Learned estimates of DFT results for real and hypothetical materials (not calculations).

With ML-r2SCAN+rVV10, we obtain for Re (0001)/TiSi-terminated Ti₅Si₃ (10−11) (remark: this method failed a lab check) a work of separation (WoS) of 4.3 J m⁻².

Calculations on Pt₃Sn (111)/WO₃ (−101) with ML-r2SCAN+rVV10 (remark: this method failed a lab check) yield a work of separation (WoS) of 0.5 J m⁻².

With ML-r2SCAN+rVV10, we obtain for W (110)/TiB (210) (remark: this method failed a lab check) a work of separation (WoS) of 5.1 J m⁻².

Calculations on RuAl(110) on Si2N2O(110) (sinoite structure) with ML-r2SCAN+rVV10 (remark: this method failed a lab check) yield a work of separation (WoS) of 2.1 J m⁻².

With ML-r2SCAN+rVV10, we obtain for Ir (001)/Ta₂C (01−12) (remark: this method failed a lab check) a work of separation (WoS) of 5.3 J m⁻².

Calculations on Ag (001)/SrF₂ (111) with ML-r2SCAN+rVV10 (remark: this method failed a lab check) yield a work of separation (WoS) of 0.4 J m⁻².

Calculations on CuPd (110)/Al-terminated Ti₂AlN (0001) with ML-r2SCAN+rVV10 (remark: this method failed a lab check) yield a work of separation (WoS) of 4.0 J m⁻².

With ML-r2SCAN+rVV10, we obtain for Cu₃Au (111)/PtSi (111) (remark: this method failed a lab check) a work of separation (WoS) of 2.6 J m⁻².

Calculations on Mg (0001)/ε-TaN-type TaN (10−11) with ML-r2SCAN+rVV10 (remark: this method failed a lab check) yield a work of separation (WoS) of 2.1 J m⁻².

Calculations on Rh (001)/Ti₂N (111) with ML-r2SCAN+rVV10 (remark: this method failed a lab check) yield a work of separation (WoS) of 4.7 J m⁻².

Calculations on Cu3Au(111) on V-ended SrVO3(001) (cubic perovskite structure) with ML-r2SCAN+rVV10 (remark: this method failed a lab check) yield a work of separation (WoS) of 1.1 J m⁻².

Calculations on Mg (0001)/N-terminated tungsten carbide-type TaN (0001) with ML-r2SCAN+rVV10 (remark: this method failed a lab check) yield a work of separation (WoS) of 3.9 J m⁻².